La$_2$Zn$_3$In$_3$ (Pmmm, no. 47); ML-r2SCAN; estimated E$_g$ 0.00 eV
Pt$_2$Si/GaAs (001) stack; ML-r2SCAN; specific interfacial energy 0.86 J/m²
YMg$_3$Sb$_3$ (R$\bar{3}$, no. 148), (11$\bar{2}$3) slab; ML-r2SCAN+rVV10; ionization potential 4.42 eV
amorphous Al$_{0.58}$Hf$_{0.27}$Si$_{0.15}$O$_{0.23}$N$_{0.99}$; ML-r2SCAN+rVV10 (remark: a learned potential made the glass); E-modulus 199 GPa
Ni$_3$P$_2$O$_8$ (I4$_1$/acd, no. 142); ML-r2SCAN0; static dielectric constant ε$_0$ 7.2
AlPtSn2 (Pmc21); ML-PBEsol; shear modulus μ 36.0 GPa
La$_3$GdSc$_2$In$_7$ (P1, no. 1); ML-r2SCAN; estimated E$_g$ 0.00 eV
C$_{17}$H$_{11}$ClO (P$\bar{1}$, no. 2); ML-r2SCAN+rVV10; electron band mass 6.1 m_e